README: all listed values are machine-learned estimates of what the stated method would give and should not be cited as calculations or measurements. Some random noise has been added.

The ML-HSE06 prediction for the neutral complex binding energy of Si containing a single Na interstitial and substitutional Ga as nearest neighbours is 1.4 eV.
For the Zn vacancy with one Cr atom in an interstitial position as its nearest neighbour in crystalline InGaZnO4, with Ga and Zn ordered in rows, ML-HSE06 gives the pair stabilization energy (energy saved by combining two neutral defects into a neutral complex) as about 7.9 eV.
Turning to the nearest-neighbour pair of Y on the Ti sublattice and the C-on-Ti substitution in anatase TiO2, the ML-HSE06 binding energy (neutral pair relative to its separate neutral parts, positive if bound) amounts to 0.83 eV.
If ML-r2SCAN is used for HfSi(210) (FeB structure) coated with Al3Sc(111), with 13.2 atoms/nm² of Zr at the boundary (remark: not checked against measurements), the resulting relaxed work of separation is 2.7 J/m2.
The interface segregation energy (referenced to the dopant inside the semiconductor, negative if the best interface site attracts it) for an interface between Pd and Si(111) containing Ge on a host lattice site (remark: an idealized interface), according to ML-r2SCAN, is about 0.0 eV.
Modelling a pair of adjacent defects in Ge comprising substitutional Ca and the Ta_i defect with ML-HSE06, one finds that the neutral binding energy (referenced to the two isolated neutral defects, positive if pairing is favoured) is 1.82 eV.
According to ML-HSE06, the total binding energy for a vacant site bordered by two As and two Sb in substitutional positions in silicon (remark: all defects neutral) equals 6.4 eV.
Property: energy of segregation (dopant at the optimal interface site minus dopant in the semiconductor); system: Be on a host lattice site at the interface between FeB4 and Si(110) (remark: an idealized interface); ML-r2SCAN value: -1.8 eV.
Note on interstitial Ta at the plane of contact between amorphous TiO2 and Si(001) (remark: an idealized interface; a learned potential made the glass): solute segregation energy (energy with the dopant at its preferred interface site less that with it in the semiconductor) with ML-r2SCAN is about -0.99 eV.
As for the Zn_i defect at the boundary between Si(110) and a film of SrSi (relaxed from COD 1538529) (remark: an idealized interface), the best-site segregation energy with ML-r2SCAN comes out at -1.9 eV.
Using ML-HSE06, we find that the association energy (energy released on pairing, with all species neutral) for the nearest-neighbour configuration of substitutional Si on the O site and Au on the In sublattice in InGaZnO4 is about 3.44 eV.
Estimated interfacial segregation energy for Sc at an interstitial site sitting between the Ag (fcc) film and the Ge(001) surface (remark: an idealized interface) (ML-r2SCAN): -2.09 eV.
ML-r2SCAN predicts the relaxed work of separation (impurity left on the energetically preferred surface) for the Cu(001)-on-YOF(0001) (rhombohedral oxyfluoride structure) interface carrying a sheet density of 6.7e14 H atoms per cm² (remark: not checked against measurements) to be 0.4 J/m2.
ML-r2SCAN | C substituting for Si sitting between the NbAu2 film and the Si(001) surface (remark: an idealized interface) | segregation energy (energy change on moving the dopant from inside the semiconductor to its most stable interface site) | -0.7 eV
